Output of a DFT surrogate for known or invented materials

Calculations on Pt3O2 in I4/mmm with ML-r²SCAN, from the Fermi surface yield an average plasma frequency ωp of 5.2 eV.
With ML-r2SCAN meta-GGA, we obtain for Cu2NiAl in P4/mmm a shear modulus of 61 GPa.
Calculations on In and La on each other's sites in La3InN in Pm-3m (charge: 0) with ML-r²SCAN+rVV10 yield a defect formation energy E_form of a closely spaced antisite pair of 4.5 eV.
With ML-r2SCAN meta-GGA, we obtain for Zr18USe5 in Fm-3m a shear modulus of 48 GPa.
Calculations on SmTiO2N in Pmn21 with ML-r2SCAN meta-GGA yield a static dielectric constant ε0 of 66.
Calculations on CsAg2CrF6 in R-3 with ML-HSE06 hybrid DFT yield an estimated band gap Eg of 4.3 eV.
With ML-r²SCAN+rVV10, we obtain for a (001) slab of Sc2OSe2 in Immm (from the bulk band edges) an ionisation energy of 6.0 eV.
With ML-r²SCAN+U, we obtain for X1-Er2SiO5 a shear modulus of 65 GPa.